| formula | symmetry | method | enthalpy of formation [eV atom⁻¹] |
|---|---|---|---|
| TiW3Pd4 | Im-3m | ML-DFT-r2SCAN | -0.01 |